Output of a DFT surrogate for known or invented materials (not first-principles results):

ML-DFT-r2SCAN gives the (001) face of La$_2$Mn$_2$Si$_2$S (space group C2/m) an E$_{vac}$ − E$_F$ of 3.05 eV. ML-DFT-r2SCAN predicts that the (001) face of Ta$_2$WIr (space group P4/mmm) has an E$_{vac}$ − E$_F$ of 4.44 eV.